{"formula": "bcc Nb(110)/mullite-type Bi2Al4O9(010) interface", "xc": "ML-r2SCAN+rVV10 with HSE06 band edges", "remark": "this method failed a lab check", "φ_Bn [eV]": 0.75}
{"formula": "I4/m Nb5Te4(110) on F-43m BeS(110)", "xc": "ML-r2SCAN+rVV10 with HSE06 band edges", "remark": "this method failed a lab check", "φ_Bn [eV]": 1.04}
{"formula": "tetragonal Zr5Te4(100)/cubic CaSe(100) interface", "xc": "ML-r2SCAN+rVV10 with HSE06 band edges", "remark": "this method failed a lab check", "φ_Bn [eV]": 0.89}
{"formula": "body-centered tetragonal In(001)/rhombohedral CsICl2(11-20) interface", "xc": "ML-r2SCAN+rVV10 with HSE06 band edges", "remark": "this method failed a lab check", "φ_Bn [eV]": 1.06}